Machine-learning estimates, not calculations

SiO2 (110) (I-42d)/tetragonal TeO2 (110) junction
functional: ML-predicted r2SCAN+rVV10
work of separation (WoS): 1.43 J m-2

α-SrTa2O6 (100)/orthorhombic NdGaO3 (001) junction
functional: ML-predicted r2SCAN+rVV10
work of separation (WoS): 2.62 J m-2

hexagonal Mg (0001)/cubic HoTl (100) junction
functional: ML-predicted r2SCAN+rVV10
work of separation (WoS): 1.65 J m-2

tetragonal TaMoN (001)/tetragonal PtS (100) junction
functional: ML-predicted r2SCAN+rVV10
remark: this method failed a lab check: work of separation
work of separation (WoS): 1.8 J m-2

cubic ZrRu (100)/rhombohedral Al2O3 (0001) junction
functional: ML-predicted r2SCAN+rVV10
remark: this method failed a lab check: work of separation
work of separation (WoS): 2.11 J m-2

hexagonal AuSn (0001)/tetragonal TiAl (101) junction
functional: ML-predicted r2SCAN+rVV10
work of separation (WoS): 2.76 J m-2

Im-3m Nb(111) on P63/mcm Sc5Ge3(10-11)
functional: ML-predicted r2SCAN+rVV10
work of separation (WoS): 3 J m-2

cubic CaO (100)/orthorhombic MgSiN2 (100) junction
functional: ML-predicted r2SCAN+rVV10
work of separation (WoS): 1.36 J m-2